Compound, Space group, Functional, Remark, First-order pressure coefficient of the electronic gap [meV/GPa]
BeAlCrO4, Imma, ML-r²SCAN+U, -, 8
CdHNb4O12, P-1, ML-r²SCAN, -, 5
Se14H7NaO8, P-1, ML-r²SCAN+rVV10, -, -81
LaNb3O9, C2/m, ML-r²SCAN, -, 11
CsKBa5Nb8O26, P4/mmm, ML-r²SCAN, -, 4
SrGdMnGaO6, P21, ML-r²SCAN+U+rVV10, -, 33
Sr2AgBiS4, Fmm2, ML-r²SCAN, -, -63
Sm2O2(O2), Amm2, ML-r²SCAN, 4f levels left out, 14
Sr5Li3Rh2Cl18F12, C2, ML-r²SCAN, -, -19
AlSBr7, P1, ML-r²SCAN+rVV10, -, -48
Zr2MoO4(AsO4)2, Pbcn, ML-r²SCAN, -, 33
sodium bromate (NaBrO3), Pnma, ML-r²SCAN, -, -25